Machine-learning estimates, not calculations

* Si-I, V_{Si}–Mn_{i}: ML-predicted HSE06 Eb for V_{Si}^{0} + Mn_{i}^{+1} → (V_{Si}-Mn_{i})^{+1} (isolated defects minus complex) 2.51 eV
* 4H-SiC, Sn_{Si}–Ti_{Si}: ML-estimated HSE06 Eb for Sn_{Si}^{0} + Ti_{Si}^{-1} → (Sn_{Si}-Ti_{Si})^{-1} (isolated defects minus complex) -0.01 eV
* HfZrO4 [Pc], Y_{Zr}–V_{Zr}, ordered alloy: surrogate HSE06 (remark: shallow levels aren't counted) (0/−1) charge transition level above the VBM 1.07 eV
* wurtzite BeO [P63mc], As hopping between interstitial positions, q = 0: estimated HSE06 migration barrier 1.15 eV